ML-r2SCAN predicts that Mn9In4Te3Mo3N5 (space group C2/m) has an elastic stiffness C11 of 125 GPa.

ML-r2SCAN+rVV10 gives ordered CaTe0.5Se0.5 (space group P3m1, No. 156) an elastic stiffness C11 of 54 GPa.

ML-r2SCAN+rVV10 gives F8Fr2Mg3 (space group C2/m, No. 12) an elastic stiffness C11 of 70 GPa.

ML-r2SCAN predicts that CdF3Na (space group Pm-3m, No. 221) has an elastic stiffness C11 of 148 GPa.

ML-r2SCAN+rVV10 gives C5H12CuClN2S (space group P-1, No. 2) an elastic stiffness C11 of 24 GPa.

ML-r2SCAN predicts that ordered Ti2Sn0.75Ge0.25Au (space group P-4, No. 81) has an elastic stiffness C11 of 185 GPa.

ML-r2SCAN gives Ca10Cu8Pb15Rh12Zn5 (space group P1, No. 1) an elastic stiffness C11 of 115 GPa.

ML-r2SCAN predicts that Ba5Cu3Ni2S3Te2 (space group P1, No. 1) has an elastic stiffness C11 of 77 GPa.

ML-r2SCAN+rVV10 and r2SCAN gives BeGa2S4 (space group I-4) an elastic stiffness C11 of 89 GPa.

ML-r2SCAN gives Ca2IrCoO (space group P4/mmm) an elastic stiffness C11 of 159 GPa.

ML-r2SCAN gives ScSn6Au7 (space group P-42m) an elastic stiffness C11 of 106 GPa.

ML-r2SCAN predicts that Lu3O6Pd (space group P-1, No. 2) has an elastic stiffness C11 of 279 GPa.